ML estimates for known or invented materials:

LaTiVN4 (Pm) | ML-r2SCAN meta-GGA | formation energy per atom -1.46 eV/atom
CsPaP2 (R-3m) | ML-r2SCAN meta-GGA | electron effective mass m* 4.0 mₑ
GaSb–amorphous Al0.9Mg0.1O1.45 interface | ML-r²SCAN with hybrid band edges (remark: a learned potential made the glass; this method failed a lab check) | conduction band offset (Al0.9Mg0.1O1.45 relative to GaSb) 2.31 eV
interface between TiN (001) and SrO (110) | ML-r²SCAN+rVV10 with HSE06 band edges | barrier height Φ_Bn 0.78 eV
SrZrTe3 (Pnma), H_i center | an ML model of the study of a defect (r²SCAN, against HSE06's band edges) (remark: further charges may be stable) | defect formation energy E_f (E_F at midgap, most favorable chemical potentials) 1.50 eV
Fm-3m PbSe(100) on F-43m InP(110) | ML-r²SCAN+rVV10 with HSE06 band edges | hole barrier from PbSe into InP 0.53 eV
NiNb2N3 (P-62m) | ML-r2SCAN meta-GGA | modulus of rigidity 129 GPa
ZrP2O7 (R-3) | ML-r²SCAN+U+rVV10 | modulus of rigidity 33.9 GPa
Ir3Ni on amorphous Al2O3 with 2 O/nm² between them | ML-r2SCAN meta-GGA (remark: a learned potential made the glass; this method failed a lab check) | effective work function (EWF) 5.26 eV
ML PtSe2 contacted by Ag (110) | ML-r²SCAN+rVV10 with HSE06 band edges (remark: this method failed a lab check) | barrier height Φ_Bn 0.70 eV
LaY2Pa9C12 (Imm2) | ML-r2SCAN meta-GGA | direction-averaged coefficient of linear thermal expansion (CLTE) at room temperature 6.9 ×10⁻⁶ K⁻¹
Y(GaH4)3 (Fm-3c) | ML-HSE06 hybrid DFT | optical permittivity ε_opt 3.26